Surrogate-model predictions

Pt (100) [Fm-3m] deposited on Cs2TeBr6 (111) [Fm-3m] by ML-r2SCAN+rVV10 (remark: this method failed a lab check: work of separation) → work of separation (WoS) 0.7 J m-2
Fm-3m Ir(111) on Fm-3m Co(100) by ML-r2SCAN+rVV10 → work of separation (WoS) 4.9 J m-2
HfO2 (001) [Pbca] deposited on TaON (100) [P2_1/c] by ML-r2SCAN+rVV10 → work of separation (WoS) 3.4 J m-2
K(110) on Ni2B(112) (CuAl2 structure) by ML-r2SCAN+rVV10 (remark: this method has passed no lab check, and failed one on pairs that react) → interfacial cleavage energy 1.4 J m-2
NiS (02-21) [R3m] deposited on KMgF3 (100) [Pm-3m] by ML-r2SCAN+rVV10 (remark: this method failed a lab check: work of separation) → work of separation (WoS) 0.3 J m-2
Ti3InN (111) [Pm-3m] deposited on YGe3 (001) [Cmcm] by ML-r2SCAN+rVV10 → work of separation (WoS) 2.7 J m-2
TbHg (100) [Pm-3m] deposited on Hf5Te4 (110) [I4/m] by ML-r2SCAN+rVV10 → work of separation (WoS) 1.7 J m-2
I4/mmm MoSi2(101) on Pm-3m HoRh(111) by ML-r2SCAN+rVV10 → work of separation (WoS) 4 J m-2
WN (10-12) [P-6m2] deposited on Ag2SeO4 (011) [Fddd] by ML-r2SCAN+rVV10 (remark: this method failed a lab check: work of separation) → work of separation (WoS) 3.4 J m-2
SrGa4 (101) [I4/mmm] deposited on GdSb (100) [Fm-3m] by ML-r2SCAN+rVV10 → work of separation (WoS) 1.3 J m-2
Sr(111) on GaN(10−10) (wurtzite structure) by ML-r2SCAN+rVV10 (remark: this method failed its lab check) → interfacial cleavage energy 1.7 J m-2
LiAlSi (110) [F-43m] deposited on Pb2OClF (001) [Cmme] by ML-r2SCAN+rVV10 → work of separation (WoS) 1.2 J m-2
FeSn (0001) [P6/mmm] deposited on ZrNi3 (0001) [P6_3/mmc] by ML-r2SCAN+rVV10 → work of separation (WoS) 3.8 J m-2
Nb3Al2C (100) [P4_132] deposited on HfSi2 (010) [Cmcm] by ML-r2SCAN+rVV10 → work of separation (WoS) 3.8 J m-2
CuBSe2 (103) [I-42d] deposited on CaF2 (110) [Fm-3m] by ML-r2SCAN+rVV10 → work of separation (WoS) 0.4 J m-2
P4/mmm BaNb4O6(100) on I4/mcm Fe2B(101) by ML-r2SCAN+rVV10 → work of separation (WoS) 3.5 J m-2
CrO2 (101) [P4_2/mnm] deposited on Ta2N (0001) [P-31m] by ML-r2SCAN+rVV10 → work of separation (WoS) 4.4 J m-2
Fm-3m BaO(100) on I-42m Cu2CdSiTe4(001) by ML-r2SCAN+rVV10 → work of separation (WoS) 0.6 J m-2
PdHg (101) [P4/mmm] deposited on InF3 (10-14) [R-3c] by ML-r2SCAN+rVV10 (remark: this method failed a lab check: work of separation) → work of separation (WoS) 0.8 J m-2
Nb3Te (100) [Pm-3n] deposited on Lu (10-10) [P6_3/mmc] by ML-r2SCAN+rVV10 → work of separation (WoS) 3.4 J m-2
TiW (100) [Fd-3m] [bcc (100)] deposited on Hg3S2Cl2 (100) [I2_13] by ML-r2SCAN+rVV10 (remark: this method failed a lab check: work of separation) → work of separation (WoS) 3.7 J m-2
ZrW2 (110) [Fd-3m] deposited on NbSe2 (0001) [P6_3/mmc] by ML-r2SCAN+rVV10 → work of separation (WoS) 2.6 J m-2
LiPb (10-11) [R-3m] deposited on Pd2Ge (11-21) [P-62m] by ML-r2SCAN+rVV10 → work of separation (WoS) 1.7 J m-2
MnSb (10-10) [P6_3/mmc] deposited on Ag (111) [Fm-3m] by ML-r2SCAN+rVV10 → work of separation (WoS) 1.4 J m-2